A fitted model's guesses for real and hypothetical materials.

According to ML-r²SCAN+rVV10, Ce (111) deposited on Si₂N₂O (010) (remark: this method failed a lab check) has a work of separation of 2.87 J/m².